We used a machine-learned model to estimate what the named method would give for every value below; these are not calculations or measurements. Some random noise has been added.

If you need the binding energy Eb (positive if bound) for neutral defects for a defect pair of a niobium substitutional on zinc and a selenium substitutional on tellurium (Nb_Zn–Se_Te) in ZnTe (zinc telluride) (No. 216), ML-predicted HSE06 gives about 0.67 eV.
Result for the complex formed by niobium at an interstitial site and an oxygen-site vacancy in rutile GeO2, ML-predicted HSE06 level, pairing energy (positive = bound) for neutral pair from neutral constituents: about 2.5 eV.
When the (Ta_i–V_C) defect complex in 4H-SiC (P6_3mc) is treated with ML-predicted HSE06, the binding energy (neutral pair from neutral constituents, energy released on pairing) is 4.6 eV.
System: a vacancy of Mo next to interstitial Pd in 2H-MoS2 (P63/mmc); functional: ML-predicted HSE06; binding energy Eb for neutral pair from neutral constituents (isolated defects minus complex): 3.1 eV.
Entry for substitutional Te on the O site neighboring substitutional Bi on the Sc site in cubic Sc2O3: ML-predicted HSE06 pair binding energy (energy cost of separating the pair) for neutral pair from neutral constituents = 0.2 eV.
Note on interstitial Mo neighboring interstitial Sc (Mo_i–Sc_i) in alpha-aluminum(III) oxide: association energy for neutral pair from neutral constituents (positive if bound) with ML-predicted HSE06 is 0.69 eV.
The ML-predicted HSE06 functional places the Eb for neutral pair from neutral constituents (positive = bound) for a niobium-on-germanium substitution adjacent to a vacancy on the oxygen sublattice in quartz-type germanium(IV) oxide at 0.2 eV.
Note that the ML-predicted HSE06 binding energy (positive if they attract) (between neutral defects) for the Ni-vacancy pair (Ni$_{i}$–V$_{Si}$) in sinoite (Si$_{2}$N$_{2}$O) is 8.50 eV.
Based on ML-predicted HSE06, the pair binding energy (neutral pair from neutral constituents, energy released on pairing) for the complex formed by a substitutional C impurity at the Te site and a substitutional Sb impurity at the Te site in cubic zinc telluride (F-43m) is estimated at 0.0 eV.
According to ML-predicted HSE06, the binding energy E$_{b}$ (neutral pair from neutral constituents, positive means attraction) for a vacancy of Hf next to interstitial Pd in HfO2 (Pca21) equals 9.55 eV.
ML-predicted HSE06 E_b (neutral pair from neutral constituents, positive means attraction) for the cobalt-carbon pair (Coᵢ–C_Zn) in zinc blende ZnTe: 3.0 eV.
Note on the Ba$_{\mathrm{Al}}$–H$_{\mathrm{i}}$ pair in wurtzite aluminum nitride (#186): binding energy (positive if they attract) (between neutral defects) with ML-predicted HSE06 is 4.2 eV.
ML-predicted HSE06 pairing energy (positive = bound) for neutral defects for Ag on Be's site next to interstitial Hf in wurtzite BeO (P63mc): about 7.7 eV.
For interstitial Au next to interstitial Cl in 2H-MoS2 (P63/mmc), we find the ML-predicted HSE06 Eb (positive means attraction) for neutral defects to be 0.9 eV.
Note on Zr-site Nb complexed with O-site S in monoclinic zirconia (P21/c): binding energy for neutral defects (positive means attraction) with ML-predicted HSE06 is about 0.16 eV.
The predicted binding energy for neutral defects (isolated defects minus complex) for a Co_i-Ru_i pair in o-hafnium dioxide (Pca2_1), using ML-predicted HSE06, is 0.4 eV.
